Surrogate-model predictions

Within surrogate HSE06, Sr on Hf's site next to interstitial K in monoclinic HfO2 (P21/c) (remark: shallow levels aren't counted) is found to have a (2+/+) charge transition level below the CBM of 5.38 eV.
I migration by the vacancy mechanism in SiC (P63mc) (4H, on C's site, paired with a vacancy of C, charge 0) was studied in ML-predicted r²SCAN, where its migration barrier equals 4.56 eV.
Within surrogate HSE06, chromium in an interstitial position neighboring fluorine in an interstitial position in diamond cubic elemental silicon is found to have a binding energy Eb (energy released on pairing) for Fermi energy at mid-gap of 0.59 eV.
Gallium replacing aluminum neighboring molybdenum replacing aluminum in theta-aluminium oxide was studied in ML-predicted HSE06, where its binding energy Eb (energy released on pairing) for Fermi energy at the conduction band edge equals 0.07 eV.